Output of a DFT surrogate for possibly hypothetical materials (not calculations).

We ran ML-r2SCAN+rVV10 with HSE06 band edges on monolayer WS2 on Sb(01-12) (remark: this method failed a lab check) and found that its Schottky barrier height for electrons is 0.5 eV.
We ran ML-r²SCAN on Sc7Mo10N18 (space group P-6m2) and found that its estimated energy band gap is 0.0 eV.
We ran ML-r2SCAN+rVV10 on Y6AuTe5 (space group I4/mmm) and found that its incompressibility is 64 GPa.
We ran ML-r²SCAN on Ti solute in Ni at 500 K and found that its free energy of grain boundary segregation is -0.4 eV.
When the (001) surface plane of K3Rb9Ge4Te12 (space group C2/m) is calculated with ML-r²SCAN, the surface energy per unit area is 0.2 J/m^2.
When orthorhombic CaSc2O4(100)/rhombohedral SrCN2(01-12) is calculated with ML-r2SCAN+rVV10 with HSE06 band edges, the valence band offset of CaSc2O4 with respect to SrCN2 is -0.7 eV.
We ran ML-r2SCAN+rVV10 on amorphous Zr17.3Si14.3Hf1.7O66.7 (remark: a learned potential made the glass) and found that its Young's modulus is 98 GPa.
We ran ML-r²SCAN on MgNb8O14 (space group Pbam) and found that its formation energy per atom is -2.7 eV per atom.
We ran ML-r2SCAN+U on the (010) surface plane of Fe4W2O9 (space group Cc) (from the bulk band edges) and found that its ionization potential (IP) is 5.0 eV.
When Bi and Y on each other's sites in BiYO3 (space group C2/c) (charge: 0) is calculated with ML-r²SCAN, the formation energy of a pair of neighbouring anti-site defects is 1.2 eV.
When amorphous WZnN (atomic ratio W:Zn:N = 46:30:24) is calculated with ML-r²SCAN (remark: a learned potential made the glass; the modulus is about 15% above a fully relaxed glass's), the Young's modulus is 159 GPa.
We ran ML-r²SCAN on a Nb2Se/4H-SiC(0001) Schottky contact and found that its interface energy is 1.6 J/m^2.
When Ba4Sn3V(BO3)8 (space group R-3c) is calculated with ML-HSE06, the estimated energy band gap is 3.4 eV.
We ran ML-r²SCAN on CaAl2C2 (space group P-3m1) and found that its ion-clamped dielectric constant (r²SCAN) is 7.9.
When amorphous BC:H (48 at.% B, 16 at.% C and 36 at.% H, 1.436 g/cm3) is calculated with ML-r2SCAN+rVV10 (remark: a learned potential made the glass), the Young's modulus is 75 GPa.
When InB2Rh3F18 (space group Cm) is calculated with ML-r²SCAN, the incompressibility is 37 GPa.
When Zn7Be8IrS16 (space group P1) is calculated with ML-r2SCAN+rVV10, the CBM effective mass is 6 m_e.
When an YB12/Si(100) Schottky contact, with interfacial Ba is calculated with ML-r²SCAN, the interface energy is 1.3 J/m^2.
We ran ML-r²SCAN on W in dilute solid solution in Ti (space group P6/mmm) and found that its enthalpy of dissolution of the solute from its elemental form is 0.7 eV.
We ran ML-RPBE on the (010) surface plane of MgPtIn2 (space group Cmcm) and found that its H adsorption energy (RPBE) is 0.2 eV.
When amorphous P20.1Ga11.8O68.1 is calculated with ML-r2SCAN+rVV10 (remark: a learned potential made the glass), the per-atom formation energy is -2.3 eV per atom.
When the (110) surface of Cu3Co (space group Fm-3m) is calculated with ML-RPBE, the *HCOO adsorption energy ΔE from RPBE is -1.0 eV.
We ran ML-r2SCAN+rVV10 with HSE06 band edges on a Fe(110) coating on CeO2(110) (fluorite type) and found that its Schottky barrier height for electrons is 0.7 eV.
We ran an ML model of a dielectric-dependent hybrid + SOC on the PbHf0.25Sn0.75O3–BaTi0.25Ge0.75O3 heterointerface on BaHf0.75Ti0.25O3(001) (remark: this method failed a lab check) and found that its valence band offset of PbHf0.25Sn0.75O3 with respect to BaTi0.25Ge0.75O3 is 0.3 eV.